compound; symmetry; system; method; ΔE for site exchange of a nearby atom pair [eV]
La2RhTe; R-3m; La and Rh on each other's sites, charge: 0; ML-r²SCAN; 4.27
Ca2Sc2O5; C2/m; Ca and Sc on each other's sites, charge: 0; ML-r²SCAN; 1.15
half-Heusler VNiSb; -; V–Ni antisite pair, charge: 0; ML-r²SCAN; 1.71
magnesium cadmium calcium oxide Mg30CdCaO32; P4/mmm; Cd–Mg antisite pair, charge: 0; ML-r²SCAN; -0.24
BaP2Al2; P21/c; Al and P on each other's sites, charge: 0; ML-r²SCAN; 2.67
yttrium scandium niobium nitride Y6ScNb10N4; P3; Sc–Nb antisite pair, charge: 0; ML-r²SCAN; 0.07
rubidium scandium fluoride RbSc2F7; Cmmm; Rb–Sc antisite pair, charge: 0; ML-r²SCAN; 3.67
holmium scandium oxide Ho3ScO6; Ia-3; Ho–Sc antisite pair, charge: 0; ML-r²SCAN; 0.05
Ti3TeO8; P1; Ti and Te on each other's sites, charge: 0; ML-r²SCAN; 1.06
tungsten molybdenum sulfide WMoS4; P-6m2; Mo–W antisite pair, charge: 0; ML-r2SCAN+rVV10; -0.07
ThPtHg; P-6m2; Th and Pt on each other's sites, charge: 0; ML-r²SCAN; 3.62
Zr-Al compound Zr3Al; Pm-3n; Al–Zr antisite pair, charge: 0; ML-r²SCAN; 1.03
Ca-Sc-Tl compound CaSc2Tl; Fm-3m; Ca–Sc antisite pair, charge: 0; ML-r²SCAN; 0.09
AgIrP; P-62m; Ir and Ag on each other's sites, charge: 0; ML-r²SCAN; 1.71
C3 Ge1 O8; P-43m; Ge–C antisite pair, charge: 0; ML-r²SCAN; 2.71
strontium magnesium silicide SrMgSi; P4/nmm; Mg–Si antisite pair, charge: 0; ML-r²SCAN; 3.28
RbSbO3; Pn-3; Rb and Sb on each other's sites, charge: 0; ML-r²SCAN; 6.87
zinc cobalt nickel phosphide Zn7Co7Ni5P8; Pmmn; Zn–Co antisite pair, charge: 0; ML-r²SCAN; 1.12
Sn3(TaO4)F3; R3; F and O on each other's sites, charge: 0; ML-r²SCAN; 0.93
Ba-Pt compound Ba8Pt5; R-3m; Ba–Pt antisite pair, charge: 0; ML-r²SCAN; 3.67
magnesium technetium oxide MgTcO3; R-3; O–Tc antisite pair, charge: 0; ML-r²SCAN; 10.04
V-Co compound VCo; Pm-3m; Co–V antisite pair, charge: 0; ML-r²SCAN; 1.23
Ba-Ca-Ga compound BaCa3Ga2; P6/mmm; Ga–Ca antisite pair, charge: 0; ML-r²SCAN; 1.46
Ni3 O12 Se3 W1 Zn1; P-1; Zn–W antisite pair, charge: 0; ML-r²SCAN; 2.64
KCd2MnO4(OH)4; P-1; K and Mn on each other's sites, charge: 0; ML-r²SCAN; 5.12
As2 S2 Sr5; P2_1/c; As–Sr antisite pair, charge: 0; ML-r2SCAN+rVV10; 5.64
Sr-Zn-Al compound Sr2ZnAl; Amm2; Sr–Zn antisite pair, charge: 0; ML-r²SCAN; 1.69
H2 Mo1 Ni1 O4; P1; Mo–H antisite pair, charge: 0; ML-r²SCAN; 3.63
Sr-Ag-Ga compound SrAg2Ga; P6_3/mmc; Sr–Ga antisite pair, charge: 0; ML-r²SCAN; 2.16
indium gallium antimonide In3GaSb4; P-43m; Ga–In antisite pair, charge: 0; ML-r2SCAN+rVV10; -0.10
manganese indium aluminum telluride MnInAlTe4; I-4; Mn–Al antisite pair, charge: 0; ML-r2SCAN+rVV10; 0.79
V-Rh compound VRh; Cmmm; Rh–V antisite pair, charge: 0; ML-r²SCAN; 1.50